Estimated by a model fitted to DFT

According to ML-hybrid DFT (HSE06), Be on Si's site next to La on Si's site in beta-Si3N4 (P63/m) has a binding energy (positive if they attract) (Fermi level at the valence band's top) of 2.25 eV.
At the estimated DFT (r2SCAN) level, interstitial He diffusion in titanium nitride (No. 225) (rock-salt) shows a migration barrier of 0.68 eV.
According to estimated DFT (r2SCAN), interstitial Ag diffusion in carbon (No. 227) (diamond-cubic, q = 0) has a migration barrier of 1.92 eV.
According to ML-predicted hybrid DFT (HSE06), the P–P complex (P<sub>Si</sub>–P<sub>O</sub>) in α-quartz silica (No. 154) has a binding energy (positive if they attract) (P_O(+2) + P_Si(+1) → P_O–P_Si(+3)) of -0.45 eV.
At the ML-predicted hybrid DFT (HSE06) level, the vacancy–Ga complex (Vac<sub>O</sub>–Ga<sub>Zr</sub>) in zircon (ZrSiO<sub>4</sub>) shows a binding energy (positive if they attract) (Ga_Zr(0) + v_O(+2) → Ga_Zr–v_O(+2)) of 0.99 eV.
According to ML-estimated hybrid DFT (HSE06), the Sb–F complex (Sb<sub>Si</sub>–F<sub>O</sub>) in disilicon dinitride oxide (No. 36) (remark: shallow levels aren't counted) has a transition level above valence band (-2/-4) of 6.57 eV.
At the ML-predicted hybrid DFT (HSE06) level, the K–Fe complex (K<sub>i</sub>–Fe<sub>Ga</sub>) in wurtzite gallium nitride (No. 186) shows a binding energy (positive if they attract) (Fe_Ga(-1) + K_i(+1) → Fe_Ga–K_i(0)) of 0.8 eV.
At the surrogate hybrid DFT (HSE06) level, the vacancy–Se complex (Vac<sub>O</sub>–Se<sub>O</sub>) in o-hafnium oxide (No. 29) shows a binding energy (positive if they attract) (Se_O(-1) + v_O(-2) → Se_O–v_O(-3)) of 0.88 eV.
According to surrogate hybrid DFT (HSE06), the Sb–I complex (Sb<sub>Zr</sub>–I<sub>O</sub>) in baddeleyite (zirconia) (remark: shallow levels aren't counted) has a transition level above valence band (+5/+4) of 0.03 eV.
At the ML-estimated hybrid DFT (HSE06) level, interstitial Pt diffusion in zinc sulfide (No. 216) (zinc-blende, q = +1) shows a migration barrier of 0.46 eV.
At the ML-predicted DFT (r2SCAN) level, interstitial Hf diffusion in zinc telluride (No. 216) (zinc-blende, q = +2) shows a migration barrier of 1.5 eV.
At the ML-predicted DFT (r2SCAN) level, interstitial Ru diffusion in zinc oxide (No. 186) (wurtzite, q = +4) shows a migration barrier of 1.53 eV.
At the ML-hybrid DFT (HSE06) level, C on Ga's site next to Hf on Ga's site in β-Ga2O3 (C2/m) (remark: shallow levels aren't counted) shows a transition level above valence band (+2/0) of 4.02 eV.
According to estimated hybrid DFT (HSE06), F on O's site next to Zn on La's site in hexagonal La2O3 (P-3m1) has a binding energy (positive if they attract) (F_O(+1) + Zn_La(+1) → F_O–Zn_La(+2)) of 0.29 eV.
At the ML-predicted hybrid DFT (HSE06) level, the Se–Ge complex (Se<sub>P</sub>–Ge<sub>Ga</sub>) in zinc blende gallium phosphide shows a binding energy (positive if they attract) (Fermi level at the conduction band's bottom) of 0.04 eV.
At the ML-hybrid DFT (HSE06) level, the Li–Te complex (Li<sub>i</sub>–Te<sub>Si</sub>) in diamond cubic silicon (No. 227) shows a binding energy (positive if they attract) (Te_Si(0) + Li_i(+1) → Te_Si–Li_i(+1)) of 0.43 eV.